Neural-network predictions:

With ML-r²SCAN, we obtain for Li8Al3Ga2Pd3 (I4/m, No. 87) a bare plasma frequency ω_pl of 5.84 eV. With ML-r²SCAN, we obtain for the (0 1 0) surface plane of CaMgAmNbO6 (Pc, No. 7) (from the bulk band edges) a valence band maximum below the vacuum level of 4.86 eV. With ML-r2SCAN+rVV10, we obtain for a-Ba0.39Si0.32Mg0.29O0.98N0.23 (remark: a learned potential made the glass) an elastic modulus (E) of 69 GPa. With ML-r2SCAN+rVV10, we obtain for a-GeO2–ZnO–SiO2 (45 mol% GeO2, 31 mol% ZnO, 24 mol% SiO2) (remark: a learned potential made the glass) a formation energy of -2.01 eV/atom. Calculations on a-In2O3-Ga2O3-SiO2-HfO2 (molar ratio 70.5:8:16.1:5.4) with ML-r²SCAN (remark: a learned potential made the glass) yield a static k value of 14.9. With ML-r2SCAN+rVV10, we obtain for cubic GaP (110) with a fcc Pt (111) overlayer (remark: this method failed a lab check) an interface separation energy of 2.77 J/m2. Calculations on the (1 0 2) surface plane of Y4GaTe3 (P2/c, No. 13) with ML-r2SCAN+rVV10 yield a work function φ of 3.31 eV. With ML-r2SCAN+rVV10 with HSE06 band edges, we obtain for the rhombohedral RbDyO2 (0001)/monoclinic Ga2O3 (100) interface (remark: 4f levels left out) a band offset VBM(RbDyO2) − VBM(Ga2O3) of 3.37 eV.